Estimated by a model fitted to DFT

We ran ML-r2SCAN+rVV10 on fcc Co(100) on top of InF3(01-12) (remark: this method failed a lab check: work of separation) and found that its work per unit area to separate the interface into two free surfaces is 1 J/m².
When TiN(001) on HfC(110) (rock salt structure) is calculated with ML-r2SCAN+rVV10 (remark: this method has passed no lab check, and failed one on pairs that react), the reversible work per unit area to separate the interface into two free surfaces is 2.9 J/m².